A fitted model's guesses for known or invented materials (not calculations).

- CeSbTe in Pnma: ML-r²SCAN+rVV10 CIE 1976 lightness 67.7
- TaPdP in P21/m: ML-DFT-r2SCAN CIE 1976 lightness 75.6
- tetragonal YLa3Si3 in I4/mmm: ML-DFT-r2SCAN CIE 1976 lightness 75.1
- hexagonal Zr2OGe in P63/mmc: ML-DFT-r2SCAN CIE 1976 lightness 78.1
- SrAl2ZnGa in Imm2: ML-DFT-r2SCAN CIE 1976 lightness 80.1
- tetragonal Ca3Pd2Pt in P4/mmm: ML-DFT-r2SCAN CIE 1976 lightness 86.0
- cubic Lu3Zr3Ga4Ni2 in F-43m: ML-DFT-r2SCAN CIE 1976 lightness 77.4
- Lu2Zn2Mg in P-3m1: ML-DFT-r2SCAN CIE 1976 lightness 79.8
- rhombohedral SrAg4Bi2 in R-3m: ML-DFT-r2SCAN CIE 1976 lightness 78.5
- orthorhombic La7Ti3ZnRu21 in Cmcm: ML-DFT-r2SCAN CIE 1976 lightness 82.2
- Mg5Pd6Ga in Immm: ML-DFT-r2SCAN CIE 1976 lightness 81.7
- tetragonal HfTi3Pd2 in P4mm: ML-DFT-r2SCAN CIE 1976 lightness 83.3
- Ti5Rh6Te in Cmmm: ML-DFT-r2SCAN CIE 1976 lightness 76.0
- monoclinic MgTa2Al2 in C2/m: ML-DFT-r2SCAN CIE 1976 lightness 78.2
- orthorhombic Ni2InAs in Pmmn: ML-DFT-r2SCAN CIE 1976 lightness 77.6
- rhombohedral Sc4MgGa3 in R-3m: ML-DFT-r2SCAN CIE 1976 lightness 80.2
- orthorhombic Ca4Ni3Pt in Pmm2: ML-DFT-r2SCAN CIE 1976 lightness 74.6
- tetragonal PdAg in P4/mmm: ML-DFT-r2SCAN CIE 1976 lightness 78.6
- rhombohedral SrRu2IrGe4 in R-3m: ML-DFT-r2SCAN CIE 1976 lightness 73.0
- orthorhombic ZrNbMo in Imma: ML-DFT-r2SCAN CIE 1976 lightness 84.2
- monoclinic Sr4Pt2Zn3 in C2/m: ML-DFT-r2SCAN CIE 1976 lightness 80.1
- tetragonal SrRh6Zn2 in P4/mmm: ML-DFT-r2SCAN CIE 1976 lightness 85.5
- monoclinic Zn3Co9Os2Pt6W4 in P2: ML-DFT-r2SCAN CIE 1976 lightness 82.4
- trigonal Pd2InTe3 in P-3m1: ML-r²SCAN+rVV10 CIE 1976 lightness 84.6